{"compound": "I", "space_group": "Pnnm, orthorhombic", "method": "ML-r²SCAN", "vibrational free energy (50 K) [meV/atom]": 10.6}